Predictions of a model fitted to DFT for materials that may not exist

[ML-r2SCAN+U] CuZrMo2O6 (R3): upper limit of the phonon spectrum = 678 cm-1
[ML-DFT (r2SCAN)] Al2GeO5 (I41/amd): upper limit of the phonon spectrum = 981 cm-1